| Crystal | Symmetry | Theory | Resistivity ρ at 300 K [μΩ·cm] |
|---|---|---|---|
| LaRuGe | P4/nmm | ML-r2SCAN | 69 |
| Ta3VN2 | Imm2 | ML-r2SCAN | 31 |
| Ba3FeZn | C2/m | ML-PBEsol | 147 |
| CaMg2Co | Pm-3m | ML-r2SCAN | 23 |